Estimated by a model fitted to DFT

Q: What does ML-HSE06 give for hafnium-site molybdenum paired with a chromium interstitial defect in monoclinic HfO₂?
A: The Eb for (Mo_Hf–Crᵢ)[2−] formed from Mo_Hf[−] + Crᵢ[−] (positive = bound) is 0.7 eV.

Task: estimate the estimated HSE06 result for carbon-site calcium paired with silicon-site magnesium in 4H-SiC.
Answer: Eb for (Ca_C–Mg_Si)[−] formed from Ca_C[0] + Mg_Si[−] (positive = bound) 2.35 eV

Task: estimate the ML-estimated HSE06 result for zirconium-site aluminum paired with a vacancy on the zirconium sublattice in monoclinic ZrO₂ [P2₁/c].
Answer: Eb for Fermi energy at the conduction band edge (positive = bound) 0.08 eV

Q: What does estimated HSE06 give for O on C's site next to interstitial Ni in C [Fd-3m]?
A: The Eb for (O_C–Niᵢ)[0] formed from O_C[0] + Niᵢ[0] (positive = bound) is 2.72 eV.

Q: What does ML-estimated HSE06 give for a vacancy on the gallium sublattice paired with a lithium interstitial defect in beta-Ga₂O₃?
A: The Eb for (V_Ga–Liᵢ)[2−] formed from V_Ga[3−] + Liᵢ[+] (positive = bound) is 2.84 eV.

Q: What does ML-HSE06 give for silicon-site lithium paired with a nitrogen interstitial defect in α-quartz SiO₂ [P3₂21]?
A: The Eb for (Li_Si–Nᵢ)[0] formed from Li_Si[−] + Nᵢ[+] (positive = bound) is 4.3 eV.

Q: What does surrogate HSE06 give for oxygen-site silicon paired with a hydrogen interstitial defect in α-SnO [P4/nmm]?
A: The Eb for (Si_O–Hᵢ)[+] formed from Si_O[0] + Hᵢ[+] (positive = bound) is 0.52 eV.

Q: What does estimated HSE06 give for Br on N's site next to interstitial N in wurtzite AlN [P63mc]?
A: The Eb for neutral pair from neutral constituents (positive = bound) is 2.81 eV.